A machine-learned model estimated all of the following values to approximate the stated functional; they are not calculations or measurements. Some random noise has been added.

Modelling a complex of substitutional silicon on the oxygen site and a molybdenum interstitial defect in wurtzite BeO with ML-HSE06, one finds that the binding energy (positive if they attract) (between neutral defects) is about 5.49 eV.
Next is the complex formed when an interstitial C atom joins a monovacancy with one N substituted in its first shell in α-germanium, where ML-HSE06 puts the interstitial binding energy (relative to the existing neutral cluster and a distant neutral interstitial, positive if bound) at 4.1 eV.
Applied to zirconium at an interstitial site complexed with copper at an interstitial site in θ-Al2O3 (C2/m), ML-HSE06 gives the pair binding energy for neutral defects (positive means attraction) as -0.44 eV.
The table lists the ML-r2SCAN minimum segregation energy (interface minus semiconductor interior, at the most favourable site) for one P atom in place of a host Si atom at the interface of silicon (110) with an overlayer of niobium (remark: an idealized interface) as about -1.5 eV.
ML-r2SCAN predicts the best-site segregation energy (interface minus semiconductor interior) for interstitial F where molybdenum (bcc) meets silicon (110) (remark: an idealized interface) to be -1.68 eV.
Within ML-r2SCAN, the segregation energy per dopant atom for interstitial Zr at the germanium (111) face beneath a layer of trimolybdenum silicide (remark: an idealized interface) comes to -3.2 eV.
The ML-r2SCAN+rVV10 prediction for the relaxed separation energy per unit area of Mo-ended strontium molybdate(IV) (001) coated with antimony (0001), with 9.6 F atoms per square nanometre at the boundary (remark: this method has passed no lab check, and failed one on pairs that react) is 0.3 J/m².
Within the ML-r2SCAN approximation, the segregation energy (negative when the best interface site is more stable than a site inside the semiconductor) for Ge on the Si sublattice at the buried interface of calcium oxide-covered silicon (100) (remark: an idealized interface; a learned potential made the glass) takes the value 0.12 eV.
What does ML-r2SCAN+rVV10 give for the work of separation after relaxation of the nickel (001)/zinc blende-structured silicon carbide (110) interface with F at 0.39 monolayer coverage (remark: this method failed its lab check)? about 1.59 J/m².
System: palladium silicide (11-21) coated with antimony (0001), with S at 11.3 atoms per nm² at the boundary (remark: this method has passed no lab check, and failed one on pairs that react); functional: ML-r2SCAN+rVV10; work of separation (relaxed, with the impurity staying on whichever surface gives the lower energy): 0.5 J/m².
